Values estimated by a neural network

At the ML-r2SCAN+rVV10 level, C6Li4BrNO2Pb (C2/c) shows a m<sub>h</sub>* of 2.71 m_e.

At the ML-r2SCAN with HSE06's shift level, glassy Si<sub>24</sub>Ga<sub>22</sub>As<sub>6</sub>Te<sub>48</sub> (remark: a learned potential made the glass; this method failed a lab check) shows an estimated optical band gap (Tauc) of 1.05 eV.

According to ML-r2SCAN, trigonal Ca<sub>2</sub>F<sub>2</sub>Pt (P-3m1) has a static dielectric constant of 18.7.

At the ML-r2SCAN level, orthorhombic ordered NiGe<sub>0.5</sub>Si<sub>0.5</sub> (Pmc2<sub>1</sub>) (remark: without LO-TO splitting) shows a highest optical phonon frequency at Γ of 372 cm⁻¹.

According to ML-r2SCAN+rVV10, P-4m2 Ga2AsP(001) [zincblende (100)] on F-43m ErNiSb(110) (remark: this method failed a lab check) has a work of separation (WoS) of 1.51 J m-2.

At the ML-r2SCAN level, orthorhombic CuGa<sub>5</sub>LaPd<sub>3</sub> (Cmmm) shows a Drude plasma frequency of 5.22 eV.

At the ML-r2SCAN+rVV10 level, a BaI<sub>2</sub> (100) (Pnma)/In<sub>2</sub>O<sub>3</sub> (0001) (R-3c) junction (remark: this method failed a lab check) shows a work of separation (WoS) of 0.62 J m-2.

At the ML-r2SCAN level, orthorhombic CuLi<sub>2</sub>Sb (Cmcm) shows an estimated energy gap of 0.07 eV.

At the ML model of a dielectric-dependent hybrid with spin–orbit coupling level, the junction between β-In<sub>0.25</sub>Ga<sub>1.75</sub>O<sub>3</sub> and β-Al<sub>1.5</sub>Ga<sub>0.5</sub>O<sub>3</sub> on a (−201) β-Al<sub>2</sub>O<sub>3</sub> substrate (remark: this method failed a lab check) shows a conduction band discontinuity ΔE<sub>c</sub> (positive if higher in β-Al<sub>1.5</sub>Ga<sub>0.5</sub>O<sub>3</sub>) of 1.46 eV.

At the ML-r2SCAN level, Sc8Be8Sb7Te8As (Pnma) shows a shear modulus of elasticity of 42.2 GPa.

At the ML-r2SCAN level, SbAg3S3 (R-3) shows an electron effective mass m* of 0.46 m_e.

According to ML-r2SCAN with HSE06's shift, glassy Si<sub>0.87</sub>Zr<sub>0.13</sub>O<sub>1.742</sub>N<sub>0.172</sub> (remark: a learned potential made the glass; this method failed a lab check) has an estimated optical band gap (Tauc) of 5.23 eV.

At the ML-HSE06 level, triclinic BaGe<sub>3</sub>O<sub>10</sub>Rb<sub>3</sub>Y (P-1) shows an estimated energy gap of 5.29 eV.

At the ML-r2SCAN+U level, SrMnF6 (R-3m) shows an electron effective mass m* of 3.6 m_e.

According to ML-HSE06 with spin–orbit coupling, the junction between AlAs and Al<sub>0.125</sub>Ga<sub>0.875</sub>P on a (001) GaAs substrate (remark: this method failed a lab check) has a valence band discontinuity ΔE<sub>v</sub> (positive if higher in AlAs) of -0.21 eV.

At the ML-HSE06 level, P vacancy in Mg2Sn2N3P (C2) (remark: further charges may be stable) shows an ε(+/0) − E<sub>v</sub> of 1.40 eV.

According to ML-r2SCAN, glassy 49ZnO-33SiO<sub>2</sub>-18TiO<sub>2</sub> (mol%) (remark: a learned potential made the glass) has a static dielectric constant of 10.8.

According to ML-r2SCAN, glassy Ge<sub>36</sub>W<sub>28</sub>Te<sub>36</sub> (remark: a learned potential made the glass) has a static dielectric constant of 20.7.

According to ML-r2SCAN, quasi-harmonic to first order, BeScSiN3 (Cc) has a mean linear thermal expansion coefficient at 300 K from r2SCAN of 4.6 10⁻⁶/K.

At the ML-r2SCAN level, monoclinic LiSc<sub>2</sub> (P2<sub>1</sub>/m) shows a formation energy from the elements of 0.07 eV per atom.

At the ML-r2SCAN with HSE06 band edges level, a ZrSi/ZnS (001) Schottky junction (remark: this method failed a lab check) shows a Schottky barrier height for electrons of 1.02 eV.

At the ML-r2SCAN+D3 level, amorphous Ge36As19Se45 (remark: a learned potential made the glass) shows a formation energy per atom (ΔE<sub>f</sub>) of -0.08 eV per atom.

According to ML-r2SCAN, a ZrRh<sub>3</sub>/Si (001) Schottky junction, with segregated B has an interfacial energy of -0.79 J m-2.

According to ML-r2SCAN with HSE06 band edges, manganese replacing scandium (MnSc) in rhombohedral CaInMgO<sub>7</sub>Sc (R3) (remark: further charges may be stable) has an ε(+/0) − E<sub>v</sub> of 1.73 eV.

According to ML-r2SCAN, monoclinic Ag<sub>2</sub>Sc<sub>10</sub>Sn<sub>5</sub> (Cm) has a formation energy from the elements of -0.57 eV per atom.

According to ML-r2SCAN, monoclinic Ba<sub>5</sub>F<sub>2</sub>In<sub>4</sub>O<sub>10</sub> (C2/c) (remark: without LO-TO splitting) has a highest optical phonon frequency at Γ of 662 cm⁻¹.

According to ML-r2SCAN+rVV10 with HSE06 band edges, I41/amd LuVO4(100) on F-43m CdS(100), fit 2 has a valence band discontinuity ΔE<sub>v</sub> (positive if higher in LuVO<sub>4</sub>) of -2.68 eV.

According to ML-HSE06, glassy Mg<sub>0.53</sub>Si<sub>0.47</sub>O<sub>1.26</sub>N<sub>0.14</sub> (remark: a learned potential made the glass) has an estimated E<sub>gap</sub> (incl. tail states) of 4.57 eV.

At the ML-HSE06 with spin–orbit coupling level, the junction between In<sub>0.375</sub>Al<sub>0.5625</sub>Ga<sub>0.0625</sub>N and Al<sub>0.4375</sub>Ga<sub>0.5625</sub>N on a (0001) ZnO substrate (remark: this method failed a lab check) shows a valence band discontinuity ΔE<sub>v</sub> (positive if higher in In<sub>0.375</sub>Al<sub>0.5625</sub>Ga<sub>0.0625</sub>N) of 0.23 eV.

At the ML-r2SCAN+rVV10 level, amorphous Sn11Se81S8 (remark: a learned potential made the glass) shows a Young's modulus of 12.9 GPa.

According to ML-r2SCAN+rVV10 with HSE06 band edges, TaB<sub>2</sub> (10-11) (P6/mmm)/GaPO<sub>4</sub> (0001) (P3<sub>1</sub>21) (remark: this method failed a lab check) has a Schottky barrier height for electrons of 2.45 eV.

According to ML-r2SCAN+rVV10, the (110) surface of AlBi2O6 (P4_2/mnm) has a surface energy of 0.83 J m-2.